Estimates for ideal, clean interfaces

formula  functional  remark  work of separation [J m⁻²]
molybdenum phosphide (0001) (P-6m2)/lanthanum tristannide (111) (Pm-3m) interface  estimated r2SCAN+rVV10  -  3.29
NdHg(110) (Pm-3m)/titanium monoxide (20-1) (C2/m) interface  estimated r2SCAN+rVV10  -  2
Fm-3m Rh(100) on Pnma MoO3(100)  estimated r2SCAN+rVV10  this method failed a lab check: work of separation  1.3
strontium peroxide (001) (I4/mmm)/lead titanate (100) (Pm-3m) interface  estimated r2SCAN+rVV10  -  0.66